Estimates from a network trained on simulations for materials that may not exist (not simulated directly):

Crystal & Functional & Remark & Hole barrier from the first layer into the second [eV] \\
\hline
In0.1875Al0.75Ga0.0625As0.1875P0.8125/GaAs0.9375Sb0.0625 on InAs(001) & ML-HSE06 with spin–orbit coupling & this method failed a lab check & -0.63 \\
Hg$_{0.375}$Zn$_{0.625}$S$_{0.125}$Te$_{0.875}$–CdS$_{0.125}$Se$_{0.875}$ heterointerface, (110) orientation, at the in-plane lattice constant of InP & ML-HSE06 with spin–orbit coupling & this method failed a lab check & 1.06 \\
In0.75Ga0.25Sb/In0.3125Al0.25Ga0.4375As0.75Sb0.25 on InP(001) & ML-HSE06 with spin–orbit coupling & this method failed a lab check & 0.95 \\
In$_{0.25}$Ga$_{0.75}$As–In$_{0.75}$Al$_{0.25}$P heterointerface, (001) orientation, at the in-plane lattice constant of GaAs & ML-HSE06 with spin–orbit coupling & this method failed a lab check & 0.61 \\
Si–Si$_{0.40625}$Ge$_{0.59375}$ heterointerface, (001) orientation, at the in-plane lattice constant of Ge & ML-HSE06 with spin–orbit coupling & this method failed a lab check & -0.28 \\
GaAs$_{0.75}$Sb$_{0.25}$–Ge heterointerface, (001) orientation, at the in-plane lattice constant of GaAs$_{0.5}$Sb$_{0.5}$ & ML-HSE06 with spin–orbit coupling & this method failed a lab check & -0.35 \\
Al$_{0.125}$Ga$_{0.875}$As$_{0.1875}$Sb$_{0.8125}$–AlSb heterointerface, (001) orientation, at the in-plane lattice constant of AlSb & ML-HSE06 with spin–orbit coupling & this method failed a lab check & 0.43 \\
Al0.1875Ga0.8125N/Mg0.375Zn0.625O on HgO(0001) & ML-HSE06 with spin–orbit coupling & this method failed a lab check & 0.27 \\
Al$_{0.1875}$Ga$_{0.8125}$P$_{0.5}$Sb$_{0.5}$–In$_{0.625}$Al$_{0.375}$P$_{0.6875}$Sb$_{0.3125}$ heterointerface, (110) orientation, at the in-plane lattice constant of InP & ML-HSE06 with spin–orbit coupling & this method failed a lab check & 0.20 \\
In$_{0.3125}$Al$_{0.6875}$P–In$_{0.0625}$Al$_{0.9375}$As$_{0.1875}$P$_{0.8125}$ heterointerface, (001) orientation, at the in-plane lattice constant of GaAs & ML-HSE06 with spin–orbit coupling & this method failed a lab check & -0.02 \\
ZnSe0.3125Te0.6875/Hg0.375Zn0.25Cd0.375S0.75Te0.25 on Zn0.25Cd0.75Se(001) & ML-HSE06 with spin–orbit coupling & this method failed a lab check & 0.37 \\
Al0.5625Ga0.4375As0.3125P0.6875/Hg0.1875Mg0.8125S on InAs(001) & ML-HSE06 with spin–orbit coupling & this method failed a lab check & 1.39 \\
Hg$_{0.5}$Zn$_{0.5}$S$_{0.0625}$Se$_{0.4375}$Te$_{0.5}$–Hg$_{0.4375}$Cd$_{0.125}$Mg$_{0.4375}$Se heterointerface, (110) orientation, at the in-plane lattice constant of GaSb & ML-HSE06 with spin–orbit coupling & this method failed a lab check & 0.68 \\
In$_{0.1875}$Al$_{0.3125}$Ga$_{0.5}$Sb–InAs$_{0.875}$Sb$_{0.125}$ heterointerface, (110) orientation, at the in-plane lattice constant of InAs & ML-HSE06 with spin–orbit coupling & this method failed a lab check & 0.42 \\
In0.625Al0.1875Ga0.1875As/GaAs on InP(001) & ML-HSE06 with spin–orbit coupling & this method failed a lab check & -0.24 \\
MgSe/In0.0625Al0.75Ga0.1875As on Hg0.625Zn0.375Se(110) & ML-HSE06 with spin–orbit coupling & this method failed a lab check & -1.73 \\
In$_{0.3125}$Ga$_{0.6875}$As–Al$_{0.1875}$Ga$_{0.8125}$As$_{0.8125}$P$_{0.1875}$ heterointerface, (001) orientation, at the in-plane lattice constant of GaAs & ML-HSE06 with spin–orbit coupling & this method failed a lab check & 0.30 \\
Hg$_{0.0625}$Cd$_{0.5}$Mg$_{0.4375}$S$_{0.125}$Se$_{0.75}$Te$_{0.125}$–In$_{0.6875}$Ga$_{0.3125}$P heterointerface, (001) orientation, at the in-plane lattice constant of InP & ML-HSE06 with spin–orbit coupling & this method failed a lab check & -0.48 \\
In$_{0.125}$Ga$_{0.875}$As–MgS$_{0.8125}$Se$_{0.1875}$ heterointerface, (110) orientation, at the in-plane lattice constant of Ge & ML-HSE06 with spin–orbit coupling & this method failed a lab check & 2.39 \\
In$_{0.5625}$Al$_{0.4375}$P–AlAs$_{0.4375}$P$_{0.5625}$ heterointerface, (001) orientation, at the in-plane lattice constant of AlAs$_{0.8125}$P$_{0.1875}$ & ML-HSE06 with spin–orbit coupling & this method failed a lab check & 0.07 \\
Si0.1875Ge0.8125/Si0.40625Ge0.53125Sn0.0625 on Ge(110) & ML-HSE06 with spin–orbit coupling & this method failed a lab check & 0.09 \\
In0.0625Ga0.9375As0.6875Sb0.3125/In0.6875Ga0.3125P on InP(110) & ML-HSE06 with spin–orbit coupling & this method failed a lab check & 0.67 \\
ZnS–Zn$_{0.625}$Mg$_{0.375}$S heterointerface, (110) orientation, at the in-plane lattice constant of Ge & ML-HSE06 with spin–orbit coupling & this method failed a lab check & 0.37 \\
In0.0625Al0.9375As/AlP on AlAs(110) & ML-HSE06 with spin–orbit coupling & this method failed a lab check & 0.42 \\